Surrogate-model predictions

Calculations on cubic TbHg(110) on top of monoclinic MoO2(100) with ML-estimated r2SCAN+rVV10 yield a work of separation of 2.58 J/m².
Calculations on anti-ThCr2Si2-type Gd2BiO2(103) on top of cubic Mg2Si(111) with ML-estimated r2SCAN+rVV10 (remark: this method failed a lab check: work of separation) yield a work of separation of 1.02 J/m².